Surrogate-model predictions for materials that may not exist:

With an ML model of a dielectric-dependent hybrid+SOC, we obtain for the interface of β-Al₁.₅In₀.₂₅Ga₀.₂₅O₃ with β-In₀.₅Al₀.₅GaO₃ grown on β-Al₀.₇₅In₀.₅Ga₀.₇₅O₃(2̄01) (remark: this method failed a lab check) a VBO (β-Al₁.₅In₀.₂₅Ga₀.₂₅O₃ relative to β-Al₀.₅In₀.₅GaO₃) of -0.54 eV. With ML-r²SCAN, we obtain for Ba₃Sn₆Sb₄Au₁₁(112) (P4/mmm, no. 123) an electron work function of 4.06 eV.